At the ML-r2SCAN level, RhCdBi (space group F-43m) shows a plasma energy of 6.07 eV. At the ML-r2SCAN level, Pd₂PtP (space group Pbca) shows a plasma energy of 3.02 eV. According to ML-r2SCAN, Sc₄Ti₂₁C₃N₂₅ (space group P4) has a plasma energy of 3.97 eV. At the ML-r2SCAN level, Y2SiZrAl4 (space group Pm) shows a plasma energy of 3.19 eV.